Machine-learning estimates, not calculations

Calculations on B_{Al}-Si_{Al} in α-Al2O3 with ML-predicted HSE06 yield an association energy for neutral defects (positive = bound) of 1.11 eV.
With ML-predicted HSE06, we obtain for Ta on Hf's site next to interstitial Cu in monoclinic HfO2 (P21/c) an association energy for Fermi level at the conduction band minimum (positive = bound) of 0.28 eV.
Calculations on C_{Ga}-Li_{i} in wurtzite GaN (P63mc) with ML-predicted HSE06 yield an association energy for (C_{Ga}–Li_{i})[+1] from C_{Ga}[+1] + Li_{i}[+1] + e⁻ (positive = bound) of 0.66 eV.
With surrogate HSE06, we obtain for Ba_{C}-P_{C} in 4H-SiC an association energy for (Ba_{C}–P_{C})[+1] from Ba_{C}[0] + P_{C}[+1] (positive = bound) of 0.36 eV.